Predictions of a model fitted to DFT for real and hypothetical materials:

Within ML-r2SCAN+rVV10, P21/c HfO2(10-1) on Pmc21 AlInN2(010) [wurtzite (10-10)], fit 3 (remark: this method failed a lab check) is found to have a work of separation W_sep of 1.83 J m⁻².
CsCl-type VTc (110) on a rhombohedral Ge₄As₂Te₇ (0001) substrate was studied in ML-r2SCAN+rVV10 (remark: this method failed a lab check), where its work of separation W_sep equals 2.09 J m⁻².
Within ML-r2SCAN+rVV10, cubic TiN (100) on a cubic Ge (111) substrate (remark: this method failed a lab check) is found to have a work of separation W_sep of 1.27 J m⁻².
Within ML-r2SCAN+rVV10, rhombohedral NaScO₂ (10-11) on a tetragonal CuAlS₂ (110) substrate (remark: this method failed a lab check) is found to have a work of separation W_sep of 1.02 J m⁻².
CrB-type TaB (010) on a hexagonal MoC (10-10) substrate was studied in ML-r2SCAN+rVV10 (remark: this method failed a lab check), where its work of separation W_sep equals 6.13 J m⁻².
P63/mmc Hf(0001) on R-3m B6As(10-11), fit 2 was studied in ML-r2SCAN+rVV10 (remark: this method failed a lab check), where its work of separation W_sep equals 4.53 J m⁻².
P63/mmc Co(10-11) on F-43m BeTe(110) was studied in ML-r2SCAN+rVV10 (remark: this method failed a lab check), where its work of separation W_sep equals 1.61 J m⁻².
trigonal CaMg₂As₂ (0001) on a tetragonal Sr₂ZnN₂ (110) substrate was studied in ML-r2SCAN+rVV10 (remark: this method failed a lab check), where its work of separation W_sep equals 1.00 J m⁻².